According to ML-r2SCAN meta-GGA, amorphous Si57Al34Sr9 oxide (remark: a learned potential made the glass) has a low-frequency dielectric constant of 5.75. According to ML-r2SCAN meta-GGA, glassy Ge55Sn21S11Te13 (remark: a learned potential made the glass) has a low-frequency dielectric constant of 31.3. According to ML-r2SCAN meta-GGA, glassy 50.4La2O3–49.6ZrO2 (mol%) (remark: a learned potential made the glass) has a low-frequency dielectric constant of 25.6. At the ML-r2SCAN meta-GGA level, amorphous Si56N44 at 2.315 g/cm³ (remark: a learned potential made the glass) shows a low-frequency dielectric constant of 10.0. At the ML-r2SCAN meta-GGA level, glassy 72.6HfO2–19.7In2O3–7.6B2O3 (mol%) (remark: a learned potential made the glass) shows a low-frequency dielectric constant of 16.7. According to ML-r2SCAN meta-GGA, amorphous Si60H26Ga14 at 2.053 g/cm³ (remark: a learned potential made the glass) has a low-frequency dielectric constant of 13.7. At the ML-r2SCAN meta-GGA level, glassy 59.8SiO2–27.2ZrO2–8.7Al2O3–4.3TiO2 (mol%) (remark: a learned potential made the glass) shows a low-frequency dielectric constant of 7.48. At the ML-r2SCAN meta-GGA level, glassy 51.5Ga2O3–36.4ZnO–12.1GeO2 (mol%) (remark: a learned potential made the glass) shows a low-frequency dielectric constant of 11.4. At the ML-r2SCAN meta-GGA level, glassy Ge12As3Se30Te55 (remark: a learned potential made the glass) shows a low-frequency dielectric constant of 21.3. At the ML-r2SCAN meta-GGA level, glassy Ge30S36Te34 (remark: a learned potential made the glass) shows a low-frequency dielectric constant of 13.0. At the ML-r2SCAN meta-GGA level, amorphous W97Al3 oxynitride with 75% N (remark: a learned potential made the glass) shows a low-frequency dielectric constant of 19.4. According to ML-r2SCAN meta-GGA, glassy 72HfO2–28SnO2 (mol%) (remark: a learned potential made the glass) has a low-frequency dielectric constant of 17.5. At the ML-r2SCAN meta-GGA level, amorphous Si36Ta32La32 oxide (remark: a learned potential made the glass) shows a low-frequency dielectric constant of 13.9. At the ML-r2SCAN meta-GGA level, glassy Ga40Ta44H16 (density 2.081 g/cm³) (remark: a learned potential made the glass) shows a low-frequency dielectric constant of 16.8. At the ML-r2SCAN meta-GGA level, glassy 29La2O3–23.7P2O5–47.3SiO2 (mol%) (remark: a learned potential made the glass) shows a low-frequency dielectric constant of 10.7. According to ML-r2SCAN meta-GGA, glassy 49.3Ta2O5–22.4SiO2–20.9TiO2–7.5HfO2 (mol%) (remark: a learned potential made the glass) has a low-frequency dielectric constant of 16.1. At the ML-r2SCAN meta-GGA level, glassy Si0.5Hf0.33Ga0.11Y0.06O0.978N0.625 (remark: a learned potential made the glass) shows a low-frequency dielectric constant of 12.2. At the ML-r2SCAN meta-GGA level, glassy 76SnO2–11.7Al2O3–12.3MgO (mol%) (remark: a learned potential made the glass) shows a low-frequency dielectric constant of 13.3. At the ML-r2SCAN meta-GGA level, glassy As31In6Se63 (remark: a learned potential made the glass) shows a low-frequency dielectric constant of 12.8. At the ML-r2SCAN meta-GGA level, glassy Mg0.68Ta0.32O0.74N0.493 (remark: a learned potential made the glass) shows a low-frequency dielectric constant of 15.5. At the ML-r2SCAN meta-GGA level, glassy As27Ge17Te42Se14 (remark: a learned potential made the glass) shows a low-frequency dielectric constant of 18.4. According to ML-r2SCAN meta-GGA, glassy Hf0.53Ti0.26Si0.21O0.858N0.761 (remark: a learned potential made the glass) has a low-frequency dielectric constant of 22.0. According to ML-r2SCAN meta-GGA, glassy Bi0.65Si0.35O0.345N0.887 (remark: a learned potential made the glass) has a low-frequency dielectric constant of 22.6. At the ML-r2SCAN meta-GGA level, glassy Si0.49Y0.28Ca0.23O0.7N0.62 (remark: a learned potential made the glass) shows a low-frequency dielectric constant of 13.0. According to ML-r2SCAN meta-GGA, glassy Hf40C34N16H10 (density 2.580 g/cm³) (remark: a learned potential made the glass) has a low-frequency dielectric constant of 16.6. At the ML-r2SCAN meta-GGA level, glassy Hf0.5Lu0.39Si0.11O0.477N0.885 (remark: a learned potential made the glass) shows a low-frequency dielectric constant of 20.9. According to ML-r2SCAN meta-GGA, amorphous Ta89Sc9Mg2 oxide (remark: a learned potential made the glass) has a low-frequency dielectric constant of 18.7. According to ML-r2SCAN meta-GGA, glassy As34S45Se21 (remark: a learned potential made the glass) has a low-frequency dielectric constant of 8.9. At the ML-r2SCAN meta-GGA level, amorphous Zn45As33Si17In5 oxide (remark: a learned potential made the glass) shows a low-frequency dielectric constant of 9.6. According to ML-r2SCAN meta-GGA, glassy Hf0.76Al0.13Bi0.11O0.698N0.788 (remark: a learned potential made the glass) has a low-frequency dielectric constant of 24.1. At the ML-r2SCAN meta-GGA level, glassy Si0.77Al0.23O1.418N0.311 (remark: a learned potential made the glass) shows a low-frequency dielectric constant of 5.36. At the ML-r2SCAN meta-GGA level, amorphous Sb31As21Se48 (remark: a learned potential made the glass) shows a low-frequency dielectric constant of 22.9.